Rough figures, taken from calculations and perturbed at random

Task: estimate the approximate hybrid DFT (HSE06) result for C on Si's site next to Hf on Si's site in β-Si3N4 (P63/m) (remark: some electrons of C_Si–Hf_Si(-4) may be the host's own; C_Si–Hf_Si(-4) may not be converged).
Answer: (4-/3-) CTL below the CBM 0.67 eV

Task: estimate the approximate hybrid DFT (HSE06) result for a Sc–Si defect pair (Sc_{Hf}–Si_{Hf}) in polar orthorhombic hafnium oxide (Pca21, no. 29).
Answer: (-/0) CTL below the CBM 4.46 eV

Task: estimate the approximate hybrid DFT (HSE06) result for Mg on Al's site next to interstitial Cu in alpha-Al2O3 (R-3c) (remark: Mg_Al–Cu_i can rearrange into a lower defect).
Answer: (0/+) CTL below the CBM 4.94 eV

Q: What does approximate hybrid DFT (HSE06) give for a B–C defect pair (B_{Si}–C_{O}) in low quartz (silica) (remark: B_Si–C_O(+3) may not be converged; the host may rearrange around B_Si–C_O(+3))?
A: The (+/3+) CTL below the CBM is 6.21 eV.